These calculated values have been blurred a little, so none is exact.

Method: approximate HSE06; property: E$_{seg}$ (from bulk Ge); structure: Al in place of Ge at the interface of GaAs on Ge(110) (1.46×10¹⁴ per cm²); value: about -0.18 eV.
The approximate r2SCAN+rVV10 with HSE06 band edges conduction band discontinuity ΔE$_c$ (positive if higher in the film) for the I4/mmm K$_2$HgO$_2$(101)/Ia-3 Gd$_2$O$_3$(110) interface (remark: 4f levels left out) is -2.3 eV.
Note that the approximate r²SCAN bulk-to-interface segregation energy ΔE$_{seg}$ (In$_{0.5}$Ga$_{0.5}$P bulk reference) for Mg substituting for Al, Ga or In at the In$_{0.5}$Al$_{0.5}$P/In$_{0.5}$Ga$_{0.5}$P(001) interface (incorporated dose: 0.78x10^14 at/cm2) is about -0.04 eV.
Approximate HSE06 puts the bulk-to-interface segregation energy ΔE$_{seg}$ (GaN bulk reference) for the S-on-N substitutional defect at the interface of Al$_{0.25}$Ga$_{0.75}$N on (0001)-oriented GaN (incorporated dose: 2.85x10^14 at/cm2) at about -0.08 eV.
When a germanium–nitrogen defect pair (Ge$_\text{Y}$–N$_\text{O}$) in cubic yttrium(III) oxide (Ia-3, #206) is treated with approximate r²SCAN, the E(d = 4.97 Å) − E(nearest pair) for q = 0 (lowest found) is about 0.9 eV.
In this work, the migration barrier in the (0 0 1) plane for oxygen interstitial migration in ordered zinc-blende In$_{0.5}$Ga$_{0.5}$As (q=0) at the approximate r²SCAN level is 1.10 eV.
For interfacial Fe occupying Ga or In lattice sites in the In$_{0.25}$Ga$_{0.75}$As/GaAs(001) heterostructure (incorporated dose: 1.56x10^14 at/cm2), approximate r²SCAN gives the energy change on moving the impurity from the main interface site to the Ga site in the 7th atomic layer of GaAs as about 0.1 eV.
Approximate HSE06 predicts the bulk-to-interface segregation energy ΔE$_{seg}$ (In$_{0.5}$Ga$_{0.5}$P bulk reference) for S in place of As or P at the interface of In0.5Ga0.5P on GaAs(001) (1.56×10¹⁴ per cm²) to be -0.07 eV.
With the approximate r²SCAN functional, the metastable (−1/0) CTL above the VBM for a magnesium–niobium defect pair (Mg$_\text{Hf}$–Nb$_\text{Hf}$) in monoclinic hafnium dioxide works out to about 0.08 eV.
The approximate HSE06 with spin–orbit coupling prediction for the conduction band discontinuity ΔE$_c$ (positive if higher in the second layer) of the In$_x$Al$_{1-x}$N (x = 0.125)/Al$_x$Ga$_{1-x}$N (x = 0.4375) heterojunction, coherently strained to (0001)-oriented AlN is about -0.05 eV.
Q: What is the approximate r2SCAN (Ansatz, on VASP's structure) impurity segregation energy from the bulk for the Ga-doped a-Ti$_{0.50}$Si$_{0.50}$/Si contact (sample 15, dopant on Si site 7 in the film, coordination 7 Ti + 1 Si)? A: about -0.60 eV.
For the conduction band discontinuity ΔE$_c$ (positive if higher in the film) of the I4$_1$/amd TiO$_2$(101)/R-3c Ba$_3$W$_2$O$_9$(01-12) interface, approximate r2SCAN+rVV10 with HSE06 band edges yields -1.2 eV.
Applied to Re migration by the vacancy mechanism in TaN (P-6m2, WC-type, on Ta's site, paired with a vacancy of Ta), approximate r²SCAN gives the energy of the highest saddle point for an impurity jump as 4.00 eV.
Modelling a film of Cmcm ZrSi$_2$(010) on P6$_3$/mmc MoTe$_2$(0001) (remark: this method failed a lab check: a barrier's change between two metals on one substrate) with approximate r2SCAN+rVV10 with HSE06 band edges, one finds that the hole barrier height is 1.31 eV.
